ML-r2SCAN meta-GGA gives the (0001) surface of RbGdO3 (P-31c) an E_vac − E_VBM of 2.6 eV.
ML-r2SCAN with HSE06 band edges predicts that Eu on 6H-SiC(000-1) (remark: this method failed a lab check) has a Schottky barrier height for electrons of 2.2 eV.
ML-r2SCAN meta-GGA predicts that the PdTiO4 (11-1) surface (P2/c) has a ΔE_H* (r2SCAN) of -2.2 eV.
ML-r2SCAN+rVV10 with HSE06 band edges gives PdGe(011) on top of CuBS2(110) (remark: this method failed a lab check) a Schottky barrier height for electrons of 1.4 eV.
ML-HSE06 hybrid DFT gives SrCaAl2H8F2 (Pna21) a predicted bandgap of 5.0 eV.
ML-r2SCAN+rVV10 gives C7H8ClNO3S (Cc) an average electron effective mass of 6 m0.
ML-r2SCAN with hybrid band edges predicts that amorphous Ti0.7Si0.3O2 on InAs (remark: a learned potential made the glass; this method failed a lab check) has a CBO (Ti0.7Si0.3O2 relative to InAs) of 2.5 eV.
ML-r2SCAN meta-GGA predicts that ZnY2BaTe5 (I4/mcm) has a shear elastic modulus of 23 GPa.
ML-r2SCAN+rVV10 predicts that amorphous Te36Sb30Ge30Se4 (remark: a learned potential made the glass) has a formation energy per atom of 0.1 eV atom⁻¹.
ML-HSE06 hybrid DFT gives Rh4Cu13CoFe4 (P6/mmm) a predicted bandgap of 0.0 eV.
ML-r2SCAN meta-GGA gives the GaNb3Si (010) surface (Pmc2_1) a ΔE_N* (r2SCAN) of -2.3 eV.
ML-r2SCAN+rVV10 predicts that a Na(110) coating on MgO(001) (remark: this method failed a lab check) has a work of separation (WoS) of 0.3 J/m2.